Rough figures, taken from calculations and perturbed at random

1. monoclinic HfO2, Y–Ti complex (Y_Hf–Ti_Hf): approximate HSE06 (0/−) charge transition level above the VBM 1.05 eV